Surrogate-model predictions

4H-SiC, nearest-neighbour configuration of a single Ga atom replacing C and Zn at a site normally held by C
functional: ML-HSE06
remark: shallow levels aren't counted
distance of the +1/0 level below the conduction band: 2.38 eV